Surrogate-model predictions

When an Ag–La defect pair (Ag_Hf–La_Hf) in ferroelectric orthorhombic hafnium oxide is calculated with ML-estimated HSE06, the binding energy (positive if they attract) (between neutral defects) is 0.92 eV.
We ran ML-estimated HSE06 on the complex formed by a Ge atom occupying a C lattice site and a vanadium atom occupying a Si lattice site in 4H-silicon carbide in #186 and found that its binding energy (positive if they attract) (between neutral defects) is 0.56 eV.
We ran ML-estimated HSE06 on Cd on Zn's site next to a vacancy of Zn in wurtzite ZnO in P63mc and found that its binding energy (positive if they attract) (Cd_Zn(0) + v_Zn(-1) → Cd_Zn–v_Zn(-1)) is 0.42 eV.
When a Cr–Pd defect pair (Cr_Si–Pd_Si) in c-silicon is calculated with surrogate HSE06, the binding energy (positive if they attract) (Cr_Si(0) + Pd_Si(0) → Cr_Si–Pd_Si(0)) is 1.02 eV.
When S on O's site next to a vacancy of Cu in Cu2O in Pn-3m is calculated with ML-estimated HSE06, the binding energy (positive if they attract) (S_O(+1) + v_Cu(0) → S_O–v_Cu(+1)) is 1.89 eV.
We ran ML-HSE06 on a Cu–Ga defect pair (Cu_Ga–Ga_O) in beta-gallium oxide and found that its binding energy (positive if they attract) (between neutral defects) is 3.97 eV.
We ran estimated HSE06 on a F–H defect pair (F_Ge–H_i) in diamond-cubic germanium and found that its binding energy (positive if they attract) (F_Ge(+1) + H_i(-1) → F_Ge–H_i(0)) is 2.35 eV.
We ran ML-predicted HSE06 on a Hf–Nb defect pair (Hf_Al–Nb_Al) in sapphire (alumina) and found that its binding energy (positive if they attract) (Hf_Al(+1) + Nb_Al(+1) → Hf_Al–Nb_Al(+2)) is -0.2 eV.
When a Na–Zn defect pair (Na_Ga–Zn_Ga) in ZB gallium arsenide is calculated with ML-HSE06, the binding energy (positive if they attract) (Na_Ga(-1) + Zn_Ga(-1) → Na_Ga–Zn_Ga(-2)) is -0.12 eV.
When an Y–vacancy defect pair (Y_Si–Va_O) in alpha-quartz silica is calculated with ML-estimated HSE06, the binding energy (positive if they attract) (between neutral defects) is 3.1 eV.
When an As–As defect pair (As_Hf–As_Hf) in hafnium silicate in #141 is calculated with ML-predicted HSE06, the binding energy (positive if they attract) (Fermi level at mid-gap) is 0.76 eV.
We ran surrogate HSE06 on Be on W's site next to Nb on W's site in 2H-WSe2 in P63/mmc and found that its binding energy (positive if they attract) (Be_W(0) + Nb_W(-1) → Be_W–Nb_W(-1)) is 0.29 eV.
When a Ga–P defect pair (Ga_Sb–P_Sb) in zinc-blende gallium antimonide in #216 is calculated with estimated HSE06, the binding energy (positive if they attract) (Ga_Sb(-2) + P_Sb(0) → Ga_Sb–P_Sb(-2)) is 0.07 eV.
When a Cd–N defect pair (Cd_Zr–N_i) in monoclinic zirconia in #14 is calculated with surrogate HSE06, the binding energy (positive if they attract) (between neutral defects) is 3.82 eV.
When a P–Se defect pair (P_Be–Se_O) in wurtzite beryllium oxide in #186 is calculated with ML-predicted HSE06, the binding energy (positive if they attract) (P_Be(-3) + Se_O(0) → P_Be–Se_O(-3)) is 1.62 eV.
When a Nb–Y defect pair (Nb_Ga–Y_Ga) in wurtzite gallium nitride is calculated with ML-estimated HSE06, the binding energy (positive if they attract) (Nb_Ga(+1) + Y_Ga(0) → Nb_Ga–Y_Ga(+1)) is 0.23 eV.